Estimated by a model fitted to DFT

Pm-3m NdCd(110) on P63/mmc Be(0001) | estimated r2SCAN+rVV10 | interfacial work of separation 2.24 J/m2
Im-3m Fe(110) on a Cmcm Sr2Ta2O7(010) substrate | estimated r2SCAN+rVV10 (remark: this method failed a lab check: work of separation) | interfacial work of separation 0.89 J/m2
P4/mmm FePt(101) on P-3m1 Pr2O2Se(0001) | estimated r2SCAN+rVV10 (remark: this method failed a lab check: work of separation) | interfacial work of separation 1.47 J/m2